compound & functional & remark & formation energy [eV/atom] \\
\hline
glassy Ge$_{20}$S$_{19}$Se$_{40}$Te$_{21}$ & ML-r2SCAN+rVV10 & a learned potential made the glass & -0.10 \\
glassy Al$_{0.52}$Si$_{0.25}$B$_{0.23}$O$_{1.625}$ & ML-r2SCAN+rVV10 & a learned potential made the glass & -2.96 \\
glassy Hf$_{0.39}$Ba$_{0.33}$W$_{0.28}$O$_x$N$_y$ (N/(N+O) = 0.14) & ML-r2SCAN+rVV10 & a learned potential made the glass & -2.91 \\
glassy Zr$_{0.58}$Hf$_{0.34}$B$_{0.08}$O$_x$N$_y$ (N/(N+O) = 0.5) & ML-r2SCAN+rVV10 & a learned potential made the glass & -2.58 \\
amorphous Ga59Se21Zr20 oxide & ML-r2SCAN+rVV10 & a learned potential made the glass & -2.21 \\
melt-quenched amorphous B$_{15}$Fe$_{49}$Ti$_{36}$ & ML-r2SCAN & a learned potential made the glass & -0.08 \\
amorphous Co66Nb29F5 at 2.423 g/cm³ & ML-r2SCAN+rVV10 & a learned potential made the glass & 0.08 \\
melt-quenched amorphous C$_{11}$Co$_{24}$Fe$_{54}$P$_{11}$ & ML-r2SCAN & a learned potential made the glass & 0.05 \\
glassy Al$_{0.58}$Si$_{0.42}$O$_x$N$_y$ (N/(N+O) = 0.44) & ML-r2SCAN+rVV10 & a learned potential made the glass & -2.21 \\
amorphous Co77Zr12Ta6Fe5 & ML-r2SCAN & a learned potential made the glass & 0.01 \\
melt-quenched amorphous Co$_{65}$Cu$_{18}$Si$_{10}$Y$_7$ & ML-r2SCAN & a learned potential made the glass & -0.01 \\
glassy N$_{14}$P$_6$Si$_{80}$ (ρ = 2.398 g/cm³) & ML-r2SCAN+rVV10 & a learned potential made the glass & 0.00 \\
amorphous Mg42Zn30In19Te9 oxide & ML-r2SCAN+rVV10 & a learned potential made the glass & -2.12 \\
glassy Zr$_{0.42}$La$_{0.3}$Al$_{0.28}$O$_{1.71}$ & ML-r2SCAN+rVV10 & a learned potential made the glass & -3.61 \\
amorphous Zr40Hf36Cr24 oxide & ML-r2SCAN+rVV10 & a learned potential made the glass & -3.30 \\
glassy B$_{29}$Fe$_{45}$P$_{26}$ & ML-r2SCAN & a learned potential made the glass & -0.03 \\
glassy Sr$_{0.61}$Hf$_{0.24}$B$_{0.15}$O$_{1.315}$ & ML-r2SCAN+rVV10 & a learned potential made the glass & -3.27 \\
glassy Si$_{0.47}$B$_{0.3}$Ge$_{0.13}$Ba$_{0.1}$O$_{1.75}$ & ML-r2SCAN+rVV10 & a learned potential made the glass & -2.71 \\
amorphous Zr94Sr6 oxide & ML-r2SCAN+rVV10 & a learned potential made the glass & -3.66 \\
melt-quenched amorphous B$_3$Fe$_{93}$P$_4$ & ML-r2SCAN & a learned potential made the glass & 0.07 \\
glassy Nb$_{0.52}$Al$_{0.25}$Sn$_{0.14}$Ba$_{0.09}$O$_{2.045}$ & ML-r2SCAN+rVV10 & a learned potential made the glass & -2.84 \\
melt-quenched amorphous Co$_{85}$Fe$_{15}$ & ML-r2SCAN & a learned potential made the glass & 0.08 \\
glassy B$_{0.51}$Y$_{0.26}$Si$_{0.23}$O$_x$N$_y$ (N/(N+O) = 0.5) & ML-r2SCAN+rVV10 & a learned potential made the glass & -2.07 \\
glassy W$_{0.44}$La$_{0.4}$B$_{0.16}$O$_{2.16}$ & ML-r2SCAN+rVV10 & a learned potential made the glass & -2.88 \\
glassy Ge$_{61}$Si$_{18}$Te$_{21}$ & ML-r2SCAN+rVV10 & a learned potential made the glass & 0.15 \\
amorphous Mo97Zn3 oxide & ML-r2SCAN+rVV10 & a learned potential made the glass & -2.22 \\
glassy Si$_{0.39}$Ge$_{0.34}$Al$_{0.14}$Ca$_{0.13}$O$_{1.8}$ & ML-r2SCAN+rVV10 & a learned potential made the glass & -2.60 \\
amorphous Zn74Zr21P5 oxide & ML-r2SCAN+rVV10 & a learned potential made the glass & -2.20 \\
amorphous Si86Zr14 oxynitride with 19% N & ML-r2SCAN+rVV10 & a learned potential made the glass & -2.62 \\
glassy Nb$_{0.72}$Hf$_{0.28}$O$_{2.36}$ & ML-r2SCAN+rVV10 & a learned potential made the glass & -3.07 \\
glassy Sc$_{0.45}$Hf$_{0.26}$Al$_{0.24}$Zr$_{0.05}$O$_x$N$_y$ (N/(N+O) = 0.22) & ML-r2SCAN+rVV10 & a learned potential made the glass & -3.17 \\
glassy C$_9$Hf$_{54}$P$_{25}$Si$_{12}$ & ML-r2SCAN & a learned potential made the glass & -0.79 \\